Rough figures, taken from calculations and perturbed at random.

For the metastable transition level ε(-/2-) measured from the VBM of a defect pair of Ge substituting for Al and an O self-interstitial (Ge(Al)–Oᵢ) in alpha-Al₂O₃ (R3̄c), approximate PBE0 yields 6.43 eV.
The short answer is that the approximate HSE06 hybrid DFT association energy for neutral defects (isolated defects minus complex) for a defect pair of N substituting for O and Ti substituting for Hf (N(O)–Ti(Hf)) in zircon-type HfSiO₄ is 0.08 eV.
For B for Ge in the film (site 5, with 5 Ti and 3 Ge as neighbours) at a contact of amorphous Ti0.50Ge0.50 on Ge, sample 3, approximate HSE06 + spin-orbit coupling gives the change in electron Schottky barrier height as 0.0 eV.
The entry for P on Si's site next to a vacancy of Si in 3C-SiC (F-43m) (remark: P_Si–v_Si can rearrange into a lower defect; v_Si can rearrange into a lower defect) records the approximate HSE06 hybrid DFT association energy for neutral defects (isolated defects minus complex) as about 1.5 eV.
This section concerns Br as an interstitial at the interface of Ge on Si(110) (1.59×10¹⁴ per cm²) (remark: another sort of site lies lower), whose ΔE (main interface site → interstitial site in Si interior) in approximate r2SCAN meta-GGA is about 0.3 eV.
Using approximate HSE06 hybrid DFT, we find that the transition level ε(2+/+) measured down from the CBM for Ge on C's site next to S on C's site in C (Fd-3m) is 3.1 eV.
Next is diffusion of the In(Au)-V(Au) complex in Au (Fm3̄m, fcc), where approximate r2SCAN meta-GGA puts the dopant–vacancy binding energy (positive for a bound pair) at 0.2 eV.
For reference, the approximate r2SCAN+rVV10 with HSE06 band edges band offset CBM(PtTeS) − CBM(SnS₂) for monolayer PtTeS stacked on monolayer SnS₂ is about 0.00 eV.
